formula & theory & remark & hole barrier from the first layer into the second [eV] \\
\hline
junction between CaSn$_{0.25}$Zr$_{0.75}$O$_3$ and BaTi$_{0.25}$Zr$_{0.75}$O$_3$ (substrate: SrZrO$_3$(001)) & an ML model of a dielectric-dependent hybrid + SOC & this method failed a lab check & -0.35 \\
junction between β-AlGa$_{0.75}$In$_{0.25}$O$_3$ and β-Al$_{1.25}$In$_{0.25}$Ga$_{0.5}$O$_3$ (substrate: β-Ga$_2$O$_3$(010)) & an ML model of a dielectric-dependent hybrid + SOC & this method failed a lab check & 0.06 \\